Rough figures, taken from calculations and perturbed at random

{"formula": "corundum (Al₂O₃)", "case": "Hf_Al–Mg_Al complex", "xc": "approximate HSE06", "(−/2−) charge transition level above the VBM [eV]": 7.2}
{"formula": "4H-SiC", "sg": "P6₃mc", "case": "Si-site vanadium adjacent to H at an interstitial site", "xc": "approximate HSE06", "(2+/+) charge transition level above the VBM [eV]": 0.44}
{"formula": "HfZrO4", "sg": "Pc", "case": "La on Zr's site next to Mg on Hf's site, an ordered alloy", "xc": "approximate HSE06", "remark": "the host may rearrange around La_Zr–Mg_Hf(-1)", "(−/3−) charge transition level above the VBM [eV]": 1.41}
{"formula": "baddeleyite-type HfO₂", "case": "Sr_Hf–W_Hf complex", "xc": "approximate HSE06", "(0/−) charge transition level above the VBM [eV]": 3.01}
{"formula": "diamond cubic Si", "sg": "Fd-3m", "case": "Au on Si's site next to In on Si's site", "xc": "approximate HSE06", "(0/−) charge transition level above the VBM [eV]": 0.47}